According to ML-r²SCAN+U, SnAl2Sc2O8 (space group C2/m) (absolute temperature 300 K) has an isotopically pure lattice thermal conductivity of 16.8 W/(m K).

According to ML-r²SCAN+U, ZnCuTl2F6 (space group I4/mmm) (absolute temperature 300 K) has an isotopically pure lattice thermal conductivity of 1.22 W/(m K).

According to ML-DFT (r2SCAN), Ga2P3Rh5F30 (space group R-3) (absolute temperature 300 K) has an isotopically pure lattice thermal conductivity of 1.98 W/(m K).

According to ML-DFT (r2SCAN), LiCa4LaMg2S8 (space group C2/m) (temperature: 300) has a mean lattice thermal conductivity with one isotope of each element at 300 K by the Boltzmann equation in r2SCAN of 2.46 W/(m K).